# ML estimates for known or invented materials (not calculations)

ML-DFT-r2SCAN run on orthorhombic NaScCuAu in Amm2, no. 38 finished: resistivity–mean free path product along the best axis = 11.9 ×10⁻¹⁶ Ω m²
ML-DFT-r2SCAN run on monoclinic PdNb8 in Pc, no. 7 finished: resistivity–mean free path product along the best axis = 7.9 ×10⁻¹⁶ Ω m²
ML-DFT-r2SCAN run on rhombohedral Ca2Pd6InGe in R3m, no. 160 finished: resistivity–mean free path product along the best axis = 17.9 ×10⁻¹⁶ Ω m²
ML-DFT-r2SCAN run on ZrPdAlGe2 in P4/nmm finished: resistivity–mean free path product along the best axis = 16.6 ×10⁻¹⁶ Ω m²
ML-DFT-r2SCAN run on tetragonal Pt3Mg2Al in P4/mmm, no. 123 finished: resistivity–mean free path product along the best axis = 10.4 ×10⁻¹⁶ Ω m²
ML-r²SCAN+rVV10 run on hexagonal BaPdSc in P63/mmc, no. 194 finished: resistivity–mean free path product along the best axis = 15.5 ×10⁻¹⁶ Ω m²
ML-DFT-r2SCAN run on orthorhombic LaIr2Sb5 in Immm, no. 71 finished: resistivity–mean free path product along the best axis = 22.8 ×10⁻¹⁶ Ω m²
ML-DFT-r2SCAN run on IrPt2Zn6 in C2/m finished: resistivity–mean free path product along the best axis = 9.6 ×10⁻¹⁶ Ω m²
ML-DFT-r2SCAN run on monoclinic V18C3Se4S2 in P21/m, no. 11 finished: resistivity–mean free path product along the best axis = 19.3 ×10⁻¹⁶ Ω m²
ML-DFT-r2SCAN run on tetragonal ordered LaIn0.8Al0.2 in P4/mmm, no. 123 finished: resistivity–mean free path product along the best axis = 29.3 ×10⁻¹⁶ Ω m²
ML-DFT-r2SCAN run on tetragonal YZn2Ge in P4/mmm, no. 123 finished: resistivity–mean free path product along the best axis = 12.1 ×10⁻¹⁶ Ω m²
ML-DFT-r2SCAN run on Ba7Y2Al15Ni5Bi in I4/m finished: resistivity–mean free path product along the best axis = 35.8 ×10⁻¹⁶ Ω m²